Surrogate-model predictions for known or invented materials

formula & space group & case & method & result \\
\hline
ZrCl4 & P21/c & - & ML-r²SCAN+rVV10 & tensile modulus 17.7 GPa \\
BeAs2S4 & Fd-3m & - & ML-r²SCAN shifted to the HSE06 gap & ideal PCE at 0.5 μm absorber thickness (direct transitions only) 14.1 % \\
NbCuTl2S4 & Fddd & - & ML-r²SCAN with spin–orbit coupling & bandgap (r2SCAN, SOC included) 1.80 eV \\
Cu2ZnSiSe4 & P-42m & interstitial H & ML-r²SCAN, against HSE06's band edges & depth of the deepest CTL from the closest band edge 0.61 eV \\